To the reader: each result here is what a machine-learned model estimates the named functional would give, not a calculation or measurement. Some random noise has been added.

[ML-predicted HSE] The association energy (neutral pair from neutral constituents, energy cost of separating the pair) for interstitial F next to interstitial Fe in cubic Y2O3 (Ia-3) is about 3.5 eV.
In the case of the iron-vacancy pair (Fe_i–V_Si) in HfSiO4 (I4_1/amd), the E_bind (energy released on pairing) for neutral defects from ML-predicted HSE is about 10.61 eV.
In the case of a Co–B defect pair (Co_Mo–Bᵢ) in 2H-moly disulfide, the binding energy (positive if they attract) (between neutral defects) from ML-predicted HSE is about 3.0 eV.
If you need the pairing energy for neutral pair from neutral constituents (energy released on pairing) for Na on Si's site next to vanadium on Si's site in beta-Si3N4 (P63/m), ML-predicted HSE gives 5.12 eV.
Turning to a complex of substitutional barium on the titanium site and an interstitial vanadium atom in anatase (titanium dioxide), the ML-predicted HSE binding energy (positive if they attract) (between neutral defects) amounts to 4.73 eV.
